Estimates, from a fitted model

# ML-estimated static dielectric constant; ML-estimated Debye temperature [K]; ML-estimated high-frequency relative permittivity; ML-estimated thermal conductivity [W/m·K]; ML-estimated volume per atom [Å³]
cadmium calcium oxide (Cd0.18Ca0.82O) | 12.5 541 3.65 5.7 13.65
cobalt iron oxide (Co0.186Fe0.744O) | 19.1 455 6.1 4.68 10.11
TeW3O11 | 29.4 295 4.93 2.07 13.51
sodium potassium molybdenum oxide (NaKMoO4) | 6.1 321 2.77 2.06 16.24
strontium hafnium titanium oxide (SrHf0.33Ti0.67O3) | 112 495 4.79 4.81 12.49
sodium nickel titanium oxide (Na2NiTiO4) | 12.7 562 3.87 3.89 10.93
WRu6Ba12Br2O26 | 14.2 280 4.26 1.58 17.65
europium terbium oxide (Eu1.96Tb0.04O3) | 16.4 352 4.18 3.76 15.84
neodymium cerium copper oxide (Nd1.64Ce0.36CuO4) | 23.5 406 6.0 3.01 13.21
Y4Zr3O12 (P-1) | 19.1 553 4.13 3.06 13.05
Ca2MgGe2Bi4O13 | 24.5 319 4.33 1.35 14.31
calcium lanthanum niobium oxide (Ca3LaNb3O12) | 34.1 473 4.36 1.30 13.03
rhombohedral strontium europium niobium oxide (Sr3EuNb3O12) (No. 148) | 30.3 443 4.43 1.80 13.63
Sr0.3Cu0.7HfO3 | 30.5 471 4.74 3.02 11.57
CaSi2PrO6 | 10.8 518 3.16 2.41 12.61
Na3ZnSi5O10 | 6.1 479 2.41 2.47 13.48